Estimated by a model fitted to DFT

With surrogate r2SCAN+rVV10, we obtain for a LuS(100)/MnIr(101) junction an ideal work of separation (W_sep) of 2.38 J/m².